InGaAs (93.75% In)/SiGe (3.125% Ge) on a (110) Si substrate
functional: ML-HSE06 + spin-orbit coupling
remark: this method failed a lab check
electron barrier from the first layer into the second: 0.43 eV

AlAsP (31.25% P)/Al0.5Ga0.5As0.875P0.125 on a (110) GaAs substrate
functional: ML-HSE06 + spin-orbit coupling
remark: this method failed a lab check
electron barrier from the first layer into the second: 0.32 eV

AlGaAs (87.5% Al)/AlAsP (87.5% P) on a (110) GaAs substrate
functional: ML-HSE06 + spin-orbit coupling
remark: this method failed a lab check
electron barrier from the first layer into the second: -0.34 eV

In0.3125Al0.6875P/Al0.1875Ga0.8125As on GaAs(001)
functional: ML-HSE06 + spin-orbit coupling
remark: this method failed a lab check
electron barrier from the first layer into the second: 0.14 eV

AlGaN (81.25% Al)/In0.1875Al0.125Ga0.6875N on a (0001) ZnO substrate
functional: ML-HSE06 + spin-orbit coupling
remark: this method failed a lab check
electron barrier from the first layer into the second: -1.27 eV

In0.8125Ga0.1875As0.8125Sb0.1875/In0.375Ga0.625As0.375Sb0.625 on GaSb(001)
functional: ML-HSE06 + spin-orbit coupling
remark: this method failed a lab check
electron barrier from the first layer into the second: 0.39 eV

Hg0.25Zn0.75S0.5Te0.5/In0.375Al0.625As0.4375P0.5625 on a (001) GaAs substrate
functional: ML-HSE06 + spin-orbit coupling
remark: this method failed a lab check
electron barrier from the first layer into the second: 0.31 eV

InGaAs (93.75% In)/In0.625Al0.375As0.9375P0.0625 on a (001) InAs substrate
functional: ML-HSE06 + spin-orbit coupling
remark: this method failed a lab check
electron barrier from the first layer into the second: 0.50 eV

In0.75Ga0.25As/In0.3125Al0.6875As0.875Sb0.125 on InP(001)
functional: ML-HSE06 + spin-orbit coupling
remark: this method failed a lab check
electron barrier from the first layer into the second: 0.88 eV

ZnCdSe (31.25% Zn)/InAs on a (001) InP substrate
functional: ML-HSE06 + spin-orbit coupling
remark: this method failed a lab check
electron barrier from the first layer into the second: -0.32 eV

Al0.75Ga0.25As0.1875Sb0.8125/MgSTe (50% Te) on a (001) InP substrate
functional: ML-HSE06 + spin-orbit coupling
remark: this method failed a lab check
electron barrier from the first layer into the second: 0.07 eV

AlAsP (31.25% P)/AlGaAs (6.25% Al) on a (110) AlAs0.0625P0.9375 substrate
functional: ML-HSE06 + spin-orbit coupling
remark: this method failed a lab check
electron barrier from the first layer into the second: 0.40 eV

Zn0.5625Mg0.4375S0.375Te0.625/Al0.5Ga0.5As0.1875Sb0.8125 on GaSb(001)
functional: ML-HSE06 + spin-orbit coupling
remark: this method failed a lab check
electron barrier from the first layer into the second: 0.05 eV

Cd0.4375Mg0.5625S0.5Se0.5/SiGe (56.25% Ge) on a (001) Si substrate
functional: ML-HSE06 + spin-orbit coupling
remark: this method failed a lab check
electron barrier from the first layer into the second: 0.15 eV

Ge/In0.125Al0.875P on GaAs(001)
functional: ML-HSE06 + spin-orbit coupling
remark: this method failed a lab check
electron barrier from the first layer into the second: -0.28 eV

InGaAs (25% In)/In0.25Ga0.75As0.75Sb0.25 on a (001) In0.125Ga0.875Sb substrate
functional: ML-HSE06 + spin-orbit coupling
remark: this method failed a lab check
electron barrier from the first layer into the second: 0.12 eV

In0.6875Ga0.3125As0.375P0.625/Hg0.25Zn0.1875Mg0.5625S on GaAs(001)
functional: ML-HSE06 + spin-orbit coupling
remark: this method failed a lab check
electron barrier from the first layer into the second: 0.06 eV

InAsP (25% P)/MgSeTe (37.5% Te) on a (110) InP substrate
functional: ML-HSE06 + spin-orbit coupling
remark: this method failed a lab check
electron barrier from the first layer into the second: 1.13 eV

ZnCdSe (18.75% Zn)/Al0.75Ga0.25As0.3125Sb0.6875 on a (001) InP substrate
functional: ML-HSE06 + spin-orbit coupling
remark: this method failed a lab check
electron barrier from the first layer into the second: 1.05 eV

In0.1875Al0.125Ga0.6875As/InGaAs (68.75% In) on a (001) InP substrate
functional: ML-HSE06 + spin-orbit coupling
remark: this method failed a lab check
electron barrier from the first layer into the second: -0.33 eV

In0.0625Al0.9375As0.25P0.75/GaAsP (12.5% P) on a (001) InP substrate
functional: ML-HSE06 + spin-orbit coupling
remark: this method failed a lab check
electron barrier from the first layer into the second: -0.06 eV

CdTe/Zn0.1875Cd0.6875Mg0.125Te on CdTe(001)
functional: ML-HSE06 + spin-orbit coupling
remark: this method failed a lab check
electron barrier from the first layer into the second: 0.16 eV

InAsP (25% P)/AlPSb (62.5% Sb) on a (001) GaAs0.0625Sb0.9375 substrate
functional: ML-HSE06 + spin-orbit coupling
remark: this method failed a lab check
electron barrier from the first layer into the second: 0.82 eV

In0.125Al0.625Ga0.25As/InAlP (31.25% In) on a (001) In0.3125Al0.6875P substrate
functional: ML-HSE06 + spin-orbit coupling
remark: this method failed a lab check
electron barrier from the first layer into the second: -0.21 eV